Mg2Zn3Ga in Cm by ML-r2SCAN => lowest plasmon excitation energy 13 eV